monoclinic Pb₃Sr₂O₈ (C2/m) | ML-r2SCAN meta-GGA (remark: without LO-TO splitting) | highest optical phonon frequency at Γ 555 cm^-1
monoclinic NpLi₂Na₃O₆ (C2/m) | ML-r2SCAN meta-GGA (remark: without LO-TO splitting) | highest optical phonon frequency at Γ 682 cm^-1